compound	space group	case	functional	remark	result
wurtzite-stannite Cu2HgSiS4	-	Si-site Al (Al_Si)	ML-r²SCAN with HSE06 band edges	further charges may be stable	acceptor ionization energy (0/1-) 0.08 eV
KCaSiO3(OH)	P21, No. 4	-	ML-r²SCANh	-	electronic dielectric constant 2.57
glassy (Al2O3)0.65(La2O3)0.35	-	-	ML-HSE06 hybrid DFT	a learned potential made the glass	estimated bandgap with tail states 5.23 eV
Ta6V7	R-3m, No. 166	-	ML-r2SCAN meta-GGA	-	elastic shear modulus 51 GPa